Estimates, from a fitted model

Columns: ML-estimated E_g [eV]; ML-estimated Debye θ [K]; ML-estimated polycrystalline bulk modulus [GPa]; ML-estimated thermal conductivity λ [W/(m K)]; ML-estimated volume per atom [Å³]
RbSnBr2.85F0.15 is 2.2, 132, 14, 0.354, 36.2
Sr0.4Ca0.6IrO3 is 0.19, 380, 170, 2.89, 11.81
Cs1.2K0.8PtI6 is 1.3, 104, 13, 0.52, 40.3
AgBr2K is 3.6, 155, 23, 0.67, 29.1
TlSn0.2Pb1.8Br5 is 3.1, 116, 18, 0.290, 31.5
Cs6I4O is 3.2, 101, 13, 0.494, 46.7
Nd8Bi2Te15 is 0.38, 201, 54, 1.01, 31.5
KCuGeSe3 is 1.5, 192, 25, 0.79, 26.0
FeSSbSe2 is 0.68, 206, 34, 1.71, 22.7
RbSmHfS4 is 2.3, 225, 43, 1.29, 27.3
GaSb0.42As0.58 is 0.79, 304, 67, 12.2, 25.0
Ag0.75Cu0.25CSNI0.01 is 3.5, 176, 20, 0.76, 19.00
Al4BaO8Sr is 6.4, 473, 90, 2.46, 13.87
C2N2S2Zn (space group P-1, no. 2) is 4.1, 221, 14, 2.45, 18.52
Ba2O6SrW is 3.6, 304, 110, 1.56, 15.76
B5BaO9Rb is 4.3, 355, 37, 2.60, 12.78
RuS1.764Te0.196 is 1.2, 485, 170, 10.6, 15.60
Cu2Sn0.37Si0.63S3 is 1.7, 320, 80, 1.41, 18.60
CaCdS2 is 3.2, 311, 65, 2.40, 21.8
ZrBr3.0685I0.1615 (space group P63/mcm, no. 193) is 0.9, 143, 16, 1.18, 32.2
Ba6Bi2Na2O17Re2 is 2.1, 296, 90, 1.04, 15.42
Sn1.6Si0.4S3 is 1.9, 210, 23, 1.04, 24.2
C9F5Se is 3.1, 212, 11, 2.47, 13.19
In0.9Tl0.1Sb2S4Cl is 1.8, 205, 29, 0.80, 24.6
In2S2Se2Zn is 2.2, 221, 40, 2.98, 25.1
LiNbSe6 is 1.3, 196, 24, 1.27, 23.7
S2Te is 1.8, 177, 16, 1.79, 26.2
NiO2Pd is 1.4, 398, 180, 45.8, 10.54
La2NiFeSe0.36O5.64 is 1.6, 399, 150, 2.49, 12.29
K3O32Re4Ta9 is 1.9, 395, 160, 2.85, 12.99
LaSeBr (space group Pnma) is 2.9, 205, 47, 1.01, 29.5
AlCuSeTe is 2.3, 252, 63, 2.98, 24.1